Estimated by a model fitted to DFT

ML-HSE06 gives Sn at a site normally held by W next to an extra Fe atom between lattice sites in 2H-WS2 [P63/mmc] a Fermi-level-dependent binding energy at the conduction band's bottom of 0.85 eV.
surrogate HSE06 predicts that the V_Si-Ni_i pair in silicon has a charge-neutral pair binding energy of 1.33 eV.
estimated HSE06 predicts that the N interstitial directly beside an interstitial Li atom in α-quartz SiO2 has a charge-neutral pair binding energy of 5.43 eV.
surrogate HSE06 predicts that interstitial Fe next to interstitial O in Hf0.5Zr0.5O2 in hafnia's polar orthorhombic form, with Hf and Zr in alternate (001) planes has a binding energy (positive if they attract) (Fe_i(+2) + O_i(0) → Fe_i–O_i(+2)) of 0.58 eV.
estimated HSE06 predicts that a nearest-neighbor pair of substitutional Ta on the Sr sublattice and Na replacing a Sr atom in tetragonal SrTiO3 has an association energy for Na_Sr(-1) + Ta_Sr(+1) → Na_Sr–Ta_Sr(0) of -0.04 eV.
estimated HSE06 gives Al substituting for Ge paired with substitutional Cl on the O site at nearest-neighbour distance in quartz-type GeO2 a fixed-charge binding energy (q = 0) of 1.37 eV.
estimated HSE06 gives carbon in place of one selenium atom paired with substitutional zirconium on the zinc sublattice in zinc-blende ZnSe an association energy for C_Se(-1) + Zr_Zn(+2) → C_Se–Zr_Zn(+1) of 1.34 eV.
ML-predicted HSE06 predicts that silicon at a gallium site beside calcium in place of one zinc atom in InGaZnO4 [P2/m] (an ordered alloy) has a charge-neutral pair binding energy of 0.14 eV.
ML-HSE06 predicts that Mg substituting for Zn paired with N substituting for O at nearest-neighbour distance in wurtzite ZnO [P63mc] has a binding energy for Mg_Zn(0) + N_O(+3) → Mg_Zn–N_O(+3) of -0.12 eV.
surrogate HSE06 predicts that Na on Ge's site next to Sn on Ge's site in SiGe, ordered as zinc blende (the real alloy is random) has a fixed-charge binding energy for Na_Ge(-2) + Sn_Ge(0) → Na_Ge–Sn_Ge(-2) of 0.11 eV.
ML-predicted HSE06 gives Ca at a site normally held by Ga in the first coordination shell of one As atom in place of a host O atom in β-Ga2O3 [C2/m] a pair binding energy at total charge +2 of 1.6 eV.
ML-HSE06 predicts that a C_La substitution next to substitutional C on the O sublattice in hexagonal La2O3 has a binding energy (positive if they attract) (C_La(-3) + C_O(-2) → C_La–C_O(-5)) of 1.45 eV.
ML-estimated HSE06 predicts that a complex of Li occupying one Al site and a single Zr atom replacing Al at nearest-neighbour separation in α-Al2O3 has a fixed-charge binding energy (q = +2) of 0.08 eV.
estimated HSE06 gives the V_Ga defect next to La occupying one Ga site in zinc-blende GaSb a stabilization energy of the pair in La_Ga(0) + v_Ga(-3) → La_Ga–v_Ga(-3) of 0.36 eV.
surrogate HSE06 gives B occupying one Ga site in the first coordination shell of an empty P lattice site in zinc-blende GaP a Fermi-level-dependent binding energy at the conduction band's bottom of -0.21 eV.
ML-HSE06 predicts that the nearest-neighbour configuration of one K atom in place of a host Ga atom and C substituting for As in zinc-blende GaAs has a charge-conserving binding energy for C_As(-1) + K_Ga(-2) → C_As–K_Ga(-3) of -0.27 eV.
ML-estimated HSE06 predicts that the N_Si-Te_C pair in 4H-SiC has a binding energy (positive if they attract) (N_Si(+1) + Te_C(+2) → N_Si–Te_C(+3)) of 0.02 eV.
surrogate HSE06 gives the P-on-Ga substitution and a single Ta atom replacing Ga side by side in wurtzite GaN a binding energy when E_F lies at the conduction band's bottom of 0.93 eV.
ML-estimated HSE06 gives In on Zr's site next to Y on Zr's site in monoclinic ZrO2 [P21/c] a pair binding energy for a Fermi level at the host's own trapped hole's level of 0.78 eV.
ML-predicted HSE06 gives the cobalt interstitial paired with the vanadium interstitial in hexagonal BN a pairing energy (positive if bound) for E_F at the CBM of 1.24 eV.
ML-estimated HSE06 gives S on the O site paired with a Na atom at an interstitial site in o-HfO2 [Pca21] a binding energy for E_F pinned at the host's own trapped hole's level of -1.3 eV.
estimated HSE06 predicts that the As_O-H_i pair in fluorite CeO2 has a fixed-charge binding energy for As_O(+3) + H_i(+1) → As_O–H_i(+4) of 0.15 eV.
ML-estimated HSE06 gives Ag on Sn's site next to Zn on Sn's site in tetragonal rutile SnO2 a binding energy of the pair in charge state +1 of 1.19 eV.
ML-HSE06 hybrid DFT gives a vanadium interstitial complexed with a Mg-for-Al substitution in zinc-blende aluminum arsenide [F-43m] an association energy for neutral defects (energy released on pairing) of 2.37 eV.